Throughout this document, values are a machine-learned model's estimates of what the named functional would produce, not calculations or measurements. Some random noise has been added.

Here the work of separation after relaxation for the Ni(111)/Si3N4(0001) (α-silicon nitride structure) stack with H at an areal density of 13.5 nm^-2 between the layers (remark: this method failed its lab check) is given by ML-r2SCAN+rVV10 as 1.5 J/m2.
The value we adopt for the ML-r2SCAN segregation energy (final minus initial energy as the dopant leaves the semiconductor interior for the best interface site) of the ZrIr2/Si(001) heterointerface hosting the Cu interstitial (remark: an idealized interface) is about -1.37 eV.
For the first-neighbour pair formed by substitutional Bi and a single La atom replacing C in C, the binding energy (energy released when two neutral defects form a neutral pair) expected from ML-HSE06 is 1.8 eV.
As for ScPt on SiGe(001) with Zr at an interstitial site at the interface (remark: an idealized interface), the best-site segregation energy with ML-r2SCAN comes out at -1.5 eV.
ML-HSE06 | interstitial C directly beside an extra C atom between lattice sites in rock-salt MgO | neutral complex binding energy | about 3.7 eV
For an interstitial H atom and one Ca atom in place of a host Ge atom side by side in SiGe, ordered as zinc blende (the real alloy is random), ML-HSE06 gives the neutral-state binding energy as 2.26 eV.
This section concerns Ru at an interstitial site next to the Ta interstitial in SiGe, ordered as zinc blende (the real alloy is random) (remark: all defects neutral), whose binding energy in ML-HSE06 is about 0.9 eV.
For the bulk-to-interface transfer energy (dopant energy at the best interface site minus that in the semiconductor) of the Sb_Si substitutional defect at the Si(110) face beneath a layer of PtGe2 (remark: an idealized interface), ML-r2SCAN yields -0.8 eV.
Turning to the Co(0001)/rutile-type TiO2(101) junction incorporating 10.7 Mn atoms per square nanometre (remark: this method failed a lab check: a work of adhesion's change between two substrates), the ML-r2SCAN+rVV10 relaxed work of separation (cost per unit area of detaching the film, with the impurity on the more favourable face) amounts to 1.6 J/m².
Next is Co(0001) on ζ-Fe2N-type Mo2C(101) with Al at a coverage of 0.56 ML trapped beneath the film (remark: this method has passed no lab check, and failed one on pairs that react), where ML-r2SCAN+rVV10 puts the work of adhesion (energy per area to part the interface into relaxed surfaces, leaving the impurity where the energy is lower) at about 3.2 J/m².
For a system consisting of an interface holding H at a dose of 1.2e15 cm^-2 between Ag(001) and ZnO(10-10) (wurtzite structure) (remark: not checked against measurements), the ML-r2SCAN interfacial work of separation is about 0.50 J/m2.
In ML-r2SCAN+rVV10, the work of separation after relaxation associated with the Pt(111)-on-fluorite-type CeO2(111) interface carrying H at 7.9 atoms per nm² (remark: this method failed a lab check: a work of adhesion's change between two substrates) is 1.0 J/m2.
For O occupying one Si site and Br occupying one Si site in adjacent positions in the SiGe, ordered as zinc blende (the real alloy is random) lattice, the neutral complex binding energy at the ML-HSE06 level of theory is 1.6 eV.
ML-r2SCAN+rVV10 | a layer of RuAl(110) on a substrate of Mo2C(111) (ζ-Fe2N structure) with C at 8.8 atoms per nm² sandwiched between them (remark: this method has passed no lab check, and failed one on pairs that react) | relaxed separation energy per unit area | 3.9 J/m2
We report the ML-HSE06 pairing energy (isolated neutral defects minus neutral pair, positive if bound) for Zn occupying one Hf site immediately neighbouring Sb occupying one Hf site in hafnon, HfSiO4 as 5.8 eV.
